Estimates for ideal, clean interfaces

Calculations on an YMg(110) (Pm-3m)/KNdS2(10-14) (R-3m) junction with surrogate r2SCAN+rVV10 (remark: this method failed a lab check: work of separation) yield a work of separation of 0.97 J/m².
With surrogate r2SCAN+rVV10, we obtain for a hafnium oxide (100) (Pca21)/Ba2ZnSb2(010) (Ibam) junction a work of separation of 0.9 J/m².
Calculations on a hafnium(0001) (P63/mmc)/Ni5Ge3(110) (C2) junction with surrogate r2SCAN+rVV10 yield a work of separation of 4.2 J/m².
Calculations on a titanium aluminide (101) (P4/mmm)/RbHoSe2(10-14) (R-3m) junction with surrogate r2SCAN+rVV10 (remark: this method failed a lab check: work of separation) yield a work of separation of 1.02 J/m².
With surrogate r2SCAN+rVV10, we obtain for a titanium disilicide (111) (Fddd)/tungsten monoboride (001) (I41/amd) junction a work of separation of 3.17 J/m².
Calculations on a germanium(100) (Fd-3m)/zinc phosphide (001) (P42/nmc) junction with surrogate r2SCAN+rVV10 yield a work of separation of 1.29 J/m².
With surrogate r2SCAN+rVV10, we obtain for a cobalt monogermanide (110) (C2/m)/scandium monosilicide (001) (Cmcm) junction a work of separation of 2.99 J/m².
Calculations on a technetium(10-11) (P63/mmc)/gallium oxide (10-11) (R-3c) junction with surrogate r2SCAN+rVV10 (remark: this method failed a lab check: work of separation) yield a work of separation of 2.69 J/m².
Calculations on an osmium diphosphide (010) (Pnnm)/strontium carbonate (001) (Pnma) junction with surrogate r2SCAN+rVV10 yield a work of separation of 0.39 J/m².
With surrogate r2SCAN+rVV10, we obtain for a tungsten carbide (10-11) (P-6m2)/SrTl(110) (Pm-3m) junction a work of separation of 2.08 J/m².
Calculations on P6/mmm ScB2(11-20) on I4/mcm Co2B(211) with surrogate r2SCAN+rVV10 yield a work of separation of 4.16 J/m².
With surrogate r2SCAN+rVV10, we obtain for a silver subfluoride (01-11) (P-3m1)/tungsten carbide (10-11) (P-6m2) junction a work of separation of 2.61 J/m².
With surrogate r2SCAN+rVV10, we obtain for Pm-3m LiTl(100) on Pm-3m CoAl(100) a work of separation of 2.92 J/m².
Calculations on Im-3m Fe(111) on Pm-3m MgPd(110) with surrogate r2SCAN+rVV10 yield a work of separation of 2.5 J/m².
Calculations on Pm-3m ScPt(110) on Pnma GdAlO3(001) with surrogate r2SCAN+rVV10 (remark: this method failed a lab check: work of separation) yield a work of separation of 1.53 J/m².
With surrogate r2SCAN+rVV10, we obtain for Cmcm ZrSi(010) on P4/mmm BaNb4O6(001) a work of separation of 1.11 J/m².
With surrogate r2SCAN+rVV10, we obtain for a Nb2B3(010) (Cmcm)/molybdenum dioxide (100) (P42/mnm) junction a work of separation of 3.07 J/m².
With surrogate r2SCAN+rVV10, we obtain for an iron platinum (001) (P4/mmm)/silver(100) (Fm-3m) junction a work of separation of 2.73 J/m².
Calculations on a Sr3As4(010) (Fdd2)/aluminum phosphide (110) (F-43m) junction with surrogate r2SCAN+rVV10 yield a work of separation of 0.92 J/m².
Calculations on P63/mmc Mg(0001) on I4/mmm BaO2(001) with surrogate r2SCAN+rVV10 (remark: this method failed a lab check: work of separation) yield a work of separation of 5.26 J/m².
Calculations on a pentavanadium trisilicide (100) (I4/mcm)/neodymium monotelluride (100) (Fm-3m) junction with surrogate r2SCAN+rVV10 yield a work of separation of 2.37 J/m².
Calculations on Pnma HfSi(110) on F-43m AlSb(110) with surrogate r2SCAN+rVV10 (remark: this method failed a lab check: work of separation) yield a work of separation of 1.43 J/m².
With surrogate r2SCAN+rVV10, we obtain for a tungsten carbide (10-10) (P-6m2)/cobalt monosilicide (110) (P213) junction a work of separation of 3.38 J/m².
Calculations on a SmRh(111) (Pm-3m)/ThRh3(111) (Pm-3m) junction with surrogate r2SCAN+rVV10 yield a work of separation of 3.48 J/m².